{"compound": "Mn4Al16Ga9Ni3", "space_group": "R-3m", "method": "ML-r²SCAN", "predicted bandgap energy [eV]": 0.0}
{"compound": "Cu2Ba12Sb7", "space_group": "P-3", "method": "ML-r²SCAN", "predicted bandgap energy [eV]": 0.0}
{"compound": "SrZn(CO3)F2", "space_group": "P63/m", "method": "ML-r²SCAN", "predicted bandgap energy [eV]": 5.8}
{"compound": "Mg3Zn3Ga", "space_group": "C2/m", "method": "ML-r²SCAN", "predicted bandgap energy [eV]": 0.0}
{"compound": "ScAl6Zn2SbPd5", "space_group": "Pmn21", "method": "ML-r²SCAN", "predicted bandgap energy [eV]": 0.0}
{"compound": "YB", "space_group": "R-3m", "method": "ML-r2SCAN+rVV10", "predicted bandgap energy [eV]": 0.0}
{"compound": "Co24Ag8BiN7", "space_group": "Pmm2", "method": "ML-r2SCAN+rVV10", "predicted bandgap energy [eV]": 0.0}
{"compound": "Tl2KGeCl5", "space_group": "Cmc21", "method": "ML-r2SCAN+rVV10", "predicted bandgap energy [eV]": 2.5}
{"compound": "Ca3Hg3Mo6S8O16", "space_group": "P2/c", "method": "ML-r2SCAN+rVV10", "predicted bandgap energy [eV]": 1.7}
{"compound": "Ca2Ni3AgAl4", "space_group": "P-4m2", "method": "ML-r²SCAN", "predicted bandgap energy [eV]": 0.0}
{"compound": "La4SnSc2C7", "space_group": "P42/mmc", "method": "ML-r²SCAN", "predicted bandgap energy [eV]": 0.0}
{"compound": "ZnCrZr", "space_group": "Fmmm", "method": "ML-r²SCAN", "predicted bandgap energy [eV]": 0.0}